Properties predicted by machine learning for materials that may not exist (not calculations):

H-phase Ti$_{2}$AlN(0001) on top of trigonal Mg$_{3}$Sb$_{2}$(0001)
functional: ML-r2SCAN+rVV10 with HSE06 band edges
remark: this method failed a lab check
n-type SBH: -0.36 eV

tetragonal Ta$_{2}$Ni(110) on top of orthorhombic AlGaN$_{2}$(010) [wurtzite (10-10)], coincidence cell 2
functional: ML-r2SCAN+rVV10 with HSE06 band edges
remark: this method failed a lab check
n-type SBH: 1.68 eV

Fm-3m Al(110) on P63/m Sr3GaN3(0001)
functional: ML-r2SCAN+rVV10 with HSE06 band edges
remark: this method failed a lab check
n-type SBH: -0.58 eV

tetragonal FePt(001) on top of trirutile ZnSb$_{2}$O$_{6}$(100), coincidence cell 2
functional: ML-r2SCAN+rVV10 with HSE06 band edges
remark: this method failed a lab check
n-type SBH: -0.34 eV

cubic LaPb$_{3}$(111) on top of orthorhombic Bi$_{2}$S$_{3}$(100)
functional: ML-r2SCAN+rVV10 with HSE06 band edges
remark: this method failed a lab check
n-type SBH: -0.32 eV

orthorhombic CaAg(001) on top of orthorhombic AlGaN$_{2}$(100) [wurtzite (11-20)]
functional: ML-r2SCAN+rVV10 with HSE06 band edges
remark: this method failed a lab check
n-type SBH: 1.99 eV

cubic RuAl(100) on top of tetragonal LaOCl(001), coincidence cell 2
functional: ML-r2SCAN+rVV10 with HSE06 band edges
remark: this method failed a lab check
n-type SBH: 1.67 eV

P63/mmc Be(0001) on I4mm BaSrTi2O6(100) [perovskite (110)]
functional: ML-r2SCAN+rVV10 with HSE06 band edges
remark: this method failed a lab check
n-type SBH: 0.05 eV

hexagonal Re(10$\bar{1}$0) on top of rhombohedral CuAlO$_{2}$(01$\bar{1}$2)
functional: ML-r2SCAN+rVV10 with HSE06 band edges
remark: this method failed a lab check
n-type SBH: 1.66 eV

α-Ta(111) on top of orthorhombic YAlO$_{3}$(001)
functional: ML-r2SCAN+rVV10 with HSE06 band edges
remark: this method failed a lab check
n-type SBH: 2.90 eV

tetragonal Ta$_{2}$B(101) on top of orthorhombic Na$_{2}$PtO$_{2}$(001)
functional: ML-r2SCAN+rVV10 with HSE06 band edges
remark: this method failed a lab check
n-type SBH: 0.83 eV

orthorhombic TiSi(110) on top of cubic Cu$_{3}$NbSe$_{4}$(110)
functional: ML-r2SCAN+rVV10 with HSE06 band edges
remark: this method failed a lab check
n-type SBH: 0.92 eV